- Ga2Se3(010) covered by WB2(0001): ML-r²SCAN+rVV10 with HSE06 band edges (remark: this method failed a lab check) Ec − EF at the interface 0.78 eV
- I4/m Ti4O5(100) on P-4m2 Ga2AsP(100) [zincblende (110)]: ML-r²SCAN+rVV10 with HSE06 band edges (remark: this method failed a lab check) Ec − EF at the interface 1.18 eV
- MgGeN2(010) covered by MoSi2(110): ML-r²SCAN+rVV10 with HSE06 band edges (remark: this method failed a lab check) Ec − EF at the interface 1.54 eV
- CdTe(110) covered by Sc2C(0001): ML-r²SCAN+rVV10 with HSE06 band edges (remark: this method failed a lab check) Ec − EF at the interface -0.13 eV
- CaS(100) covered by Sb2Te(0001): ML-r²SCAN+rVV10 with HSE06 band edges (remark: this method failed a lab check) Ec − EF at the interface 2.14 eV
- R-3m PdCoO2(01-12) on Fm-3m NaF(100): ML-r²SCAN+rVV10 with HSE06 band edges (remark: this method failed a lab check) Ec − EF at the interface 4.00 eV
- CaGeN2(110) covered by hexagonal YSi2(10-10): ML-r²SCAN+rVV10 with HSE06 band edges (remark: this method failed a lab check) Ec − EF at the interface 1.87 eV
- P-6m2 ZrTe(11-20) on Fm-3m Li2Se(111): ML-r²SCAN+rVV10 with HSE06 band edges (remark: this method failed a lab check) Ec − EF at the interface 1.20 eV
- ZnGeAs2(100) covered by ScSe(100), coincidence cell 2: ML-r²SCAN+rVV10 with HSE06 band edges (remark: this method failed a lab check) Ec − EF at the interface 0.60 eV
- Pm-3m YPd3(100) on Pnma BiCuS2(001): ML-r²SCAN+rVV10 with HSE06 band edges (remark: this method failed a lab check) Ec − EF at the interface 0.08 eV
- Ga4GeO8(20-1) covered by HfB2(0001): ML-r²SCAN+rVV10 with HSE06 band edges (remark: this method failed a lab check) Ec − EF at the interface 0.51 eV
- CaPdF6(11-20) covered by MnPd(001): ML-r²SCAN+rVV10 with HSE06 band edges (remark: this method failed a lab check) Ec − EF at the interface 0.93 eV